# Surrogate-model predictions for real and hypothetical materials

Formula	Space group	System	Method	Remark	(0/-) CTL above the VBM [eV]
tungsten sulfide selenide	P3̄m1	interstitial hydrogen	ML-DD-RSH-CAM	further charges may be stable	1.31
O	Pnnm	O vacancy	ML-DD-RSH-CAM	further charges may be stable	5.08
MgTe	P63mc	O on Te's site	ML-DD-RSH-CAM	further charges may be stable	3.26
K₂Ni(CN)₄	P2₁/c	substitutional gold on the nitrogen site	ML-DD-RSH-CAM	further charges may be stable	5.19
CdSnF₆	R3̄	substitutional nickel on the tin site	ML-HSE06 hybrid DFT	further charges may be stable	2.81
In6TeO12	R-3	Sb on Te's site	ML-DD-RSH-CAM	further charges may be stable	1.63
P₂TeS₆	R3	substitutional fluorine on the sulfur site	ML-r²SCAN+rVV10 with HSE06 band edges	further charges may be stable	1.28
CuP₁₀	P1̄	substitutional carbon on the phosphorus site	ML-r²SCAN+rVV10 with HSE06 band edges	further charges may be stable	0.53
GaSi7HgAsP2	C2/c	As vacancy	ML-r²SCAN with HSE06 band edges	further charges may be stable	0.46
Na₂BiSbSe₄	Imma	substitutional gadolinium on the sodium site	ML-r²SCAN with HSE06 band edges	further charges may be stable; 4f levels left out	1.53
RbYS2	R-3m	Zr on Y's site	ML-DD-RSH-CAM	further charges may be stable	4.00
silicon(IV) sulfide	I4̄2d	substitutional chlorine on the sulfur site	ML-r²SCAN with HSE06 band edges	further charges may be stable	3.10
SrLi₂Ta₄O₁₂	P6₃/m	substitutional tungsten on the tantalum site	ML-r²SCAN with HSE06 band edges	further charges may be stable	4.43
Ba₂La₂O₅	P6̄2c	barium-on-lanthanum antisite defect	ML-HSE06 hybrid DFT	further charges may be stable	0.70
SrVO₂(SeO₃)F	Pbca	substitutional nitrogen on the oxygen site	ML-HSE06 hybrid DFT	further charges may be stable	2.25
Pb5HfTi4O15	Cmm2	Ti on Hf's site	ML-DD-RSH-CAM	further charges may be stable	3.48
CaMgTe2	R-3m	Mg on Te's site	ML-HSE06 hybrid DFT	further charges may be stable	2.01
Cd₃ZnTe₄	I4̄2m	substitutional fluorine on the tellurium site	ML-r²SCAN+rVV10 with HSE06 band edges	further charges may be stable	1.21
RbKPtC₂	P3m1	substitutional promethium on the potassium site	ML-r²SCAN with HSE06 band edges	further charges may be stable; 4f levels left out	1.80
ZnAlAsSe	R3m	substitutional germanium on the arsenic site	ML-r²SCAN with HSE06 band edges	further charges may be stable	0.63
Sc₃O₅	Pc	vacant scandium site	ML-HSE06 hybrid DFT	further charges may be stable	1.28
As₄Te₄	P2₁/c	substitutional zinc on the tellurium site	ML-HSE06 hybrid DFT	further charges may be stable	0.60
MoO3	P21/m	Cl on O's site	ML-r²SCAN+rVV10 with HSE06 band edges	further charges may be stable	3.13
SrSc2TiS6	P-1	S on Sr's site	ML-HSE06 hybrid DFT	further charges may be stable	1.10